Machine-learning estimates for materials that may not exist:

ML-r²SCAN+rVV10 run on Pnma Sb2S3(100) on Pnma LuGaO3(100) (remark: this method failed a lab check) finished: work of separation W_sep = 0.63 J/m^2
ML-r²SCAN+rVV10 run on Ta₂C(011̄1)/WN(0001) junction, coincidence cell 2 (remark: this method failed a lab check) finished: work of separation W_sep = 5.73 J/m^2
ML-r²SCAN+rVV10 run on Cr₂AlC(101̄0)/Sr₂Si(001) junction (remark: this method failed a lab check) finished: work of separation W_sep = 1.34 J/m^2
ML-r²SCAN+rVV10 run on AlSb(110)/LiZn(100) junction (remark: this method failed a lab check) finished: work of separation W_sep = 1.17 J/m^2
ML-r²SCAN+rVV10 run on Ni₃S₂(011̄2)/Hf₃Si₂(100) junction (remark: this method failed a lab check) finished: work of separation W_sep = 3.86 J/m^2
ML-r²SCAN+rVV10 run on ZrN(100)/Ca₄As₂O(001) junction, coincidence cell 2 (remark: this method failed a lab check) finished: work of separation W_sep = 0.82 J/m^2
ML-r²SCAN+rVV10 run on GaP(100)/NaYS₂(0001) junction (remark: this method failed a lab check) finished: work of separation W_sep = 0.75 J/m^2
ML-r²SCAN+rVV10 run on SnSb₂Te₄(0001)/BAs(110) junction (remark: this method failed a lab check) finished: work of separation W_sep = 0.30 J/m^2
ML-r²SCAN+rVV10 run on P-3m1 Ta2C(0001) on F-43m TiPtGe(110) (remark: this method failed a lab check) finished: work of separation W_sep = 4.32 J/m^2
ML-r²SCAN+rVV10 run on TiRu(100)/BaTe(100) junction (remark: this method failed a lab check) finished: work of separation W_sep = 1.51 J/m^2
ML-r²SCAN+rVV10 run on Rb₂O(110)/cubic C(111) junction (remark: this method failed a lab check) finished: work of separation W_sep = 1.83 J/m^2
ML-r²SCAN+rVV10 run on Fm-3m MnO(100) on Pca21 Bi2MoO6(110) (remark: this method failed a lab check) finished: work of separation W_sep = 0.75 J/m^2
ML-r²SCAN+rVV10 run on HoHg(111)/cubic GeTe(111) junction (remark: this method failed a lab check) finished: work of separation W_sep = 2.39 J/m^2
ML-r²SCAN+rVV10 run on Ni₂B(110)/HgF₂(100) junction (remark: this method failed a lab check) finished: work of separation W_sep = 2.75 J/m^2
ML-r²SCAN+rVV10 run on Bi₄Si₃O₁₂(100)/AgGaTe₂(101) junction (remark: this method failed a lab check) finished: work of separation W_sep = 0.56 J/m^2
ML-r²SCAN+rVV10 run on CuAlTe₂(110)/AuBr(001) junction (remark: this method failed a lab check) finished: work of separation W_sep = 0.17 J/m^2
ML-r²SCAN+rVV10 run on P-3m1 TiSe2(0001) on C2/m As2Te3(100) (remark: this method failed a lab check) finished: work of separation W_sep = 0.25 J/m^2
ML-r²SCAN+rVV10 run on BeTe(110)/Ag₂O₃(010) junction (remark: this method failed a lab check) finished: work of separation W_sep = 4.14 J/m^2
ML-r²SCAN+rVV10 run on Immm Sr2PdO3(001) on P-4m2 InGaP2(112) [zincblende (110)] (remark: this method failed a lab check) finished: work of separation W_sep = 0.54 J/m^2
ML-r²SCAN+rVV10 run on Ag(100)/Zr₃HfAs(100) [Pm3̄m] junction (remark: this method failed a lab check) finished: work of separation W_sep = 2.57 J/m^2
ML-r²SCAN+rVV10 run on Ir₂P(111)/GaAs(110) junction (remark: this method failed a lab check) finished: work of separation W_sep = 1.96 J/m^2
ML-r²SCAN+rVV10 run on HgF₂(110)/BP(110) junction (remark: this method failed a lab check) finished: work of separation W_sep = 2.68 J/m^2
ML-r²SCAN+rVV10 run on V₈N(100)/Ni₃S₂(011̄2) junction (remark: this method failed a lab check) finished: work of separation W_sep = 4.36 J/m^2
ML-r²SCAN+rVV10 run on Pm-3m Ba3SnO(100) on Cmcm NiB(010), fit 2 (remark: this method failed a lab check) finished: work of separation W_sep = 1.79 J/m^2
ML-r²SCAN+rVV10 run on AuSn₄(010)/hexagonal MoS₂(0001) junction (remark: this method failed a lab check) finished: work of separation W_sep = 0.36 J/m^2
ML-r²SCAN+rVV10 run on Ta₃Al₂C(100)/CuPN₂(110) junction (remark: this method failed a lab check) finished: work of separation W_sep = 3.38 J/m^2
ML-r²SCAN+rVV10 run on Rb₂HgO₂(001)/Ti₂N(110) junction (remark: this method failed a lab check) finished: work of separation W_sep = 3.13 J/m^2
ML-r²SCAN+rVV10 run on Sr₂NBr(101̄1)/CaO₂(001) junction (remark: this method failed a lab check) finished: work of separation W_sep = 0.51 J/m^2
ML-r²SCAN+rVV10 run on I4/m Nb5Se4(100) on Fddd Ag2SeO4(011) (remark: this method failed a lab check) finished: work of separation W_sep = 1.05 J/m^2
ML-r²SCAN+rVV10 run on YF₃(010)/SnTe(100) junction (remark: this method failed a lab check) finished: work of separation W_sep = 0.29 J/m^2
ML-r²SCAN+rVV10 run on Ti₅Te₄(100)/SiGe(110) junction (remark: this method failed a lab check) finished: work of separation W_sep = 0.82 J/m^2
ML-r²SCAN+rVV10 run on RbLaSe₂(0001)/Pd₇Se₂(001) junction (remark: this method failed a lab check) finished: work of separation W_sep = 0.65 J/m^2